Surrogate-model predictions

Crystal & Space group & System & Method & Remark & Result \\
\hline
cubic Sc2O3 & Ia-3 & complex of Fe replacing a Sc atom and a Sn_Sc substitution & ML-predicted HSE06 & shallow levels aren't counted & thermodynamic +1/0 level above the valence band 2.96 eV \\
θ-Al2O3 & C2/m & vacancy of O next to interstitial Li & ML-predicted HSE06 & shallow levels aren't counted & (0/-1) level measured from the valence band maximum 6.55 eV \\